{"formula": "monolayer GaSe on TaS2", "xc": "ML-r2SCAN+rVV10", "unrelaxed separation energy per unit area [J/m^2]": 0.26}
{"formula": "graphite/single-layer SnS contact", "xc": "ML-r2SCAN+rVV10", "unrelaxed separation energy per unit area [J/m^2]": 0.31}
{"formula": "monolayer phosphorene on Mo(110)", "xc": "ML-r2SCAN+rVV10", "unrelaxed separation energy per unit area [J/m^2]": 4.83}
{"formula": "Rh(111)/single-layer BiOI contact", "xc": "ML-r2SCAN+rVV10", "unrelaxed separation energy per unit area [J/m^2]": 0.82}
{"formula": "NbC(100)/single-layer HfS₂ contact", "xc": "ML-r2SCAN+rVV10", "unrelaxed separation energy per unit area [J/m^2]": 0.94}
{"formula": "VTe₂/single-layer Sb₂Te₃ contact", "xc": "ML-r2SCAN+rVV10", "unrelaxed separation energy per unit area [J/m^2]": 0.27}
{"formula": "TaSe₂/single-layer ZrNCl contact", "xc": "ML-r2SCAN+rVV10", "unrelaxed separation energy per unit area [J/m^2]": 0.23}
{"formula": "NbSe₂/single-layer SnS₂ contact", "xc": "ML-r2SCAN+rVV10", "unrelaxed separation energy per unit area [J/m^2]": 0.24}